Estimated by a model fitted to DFT

crystal  functional  remark  work of separation [J/m²]
tantalum carbide (100)/lanthanum oxytelluride (103)  ML-predicted r2SCAN+rVV10  this method failed a lab check: work of separation  1.06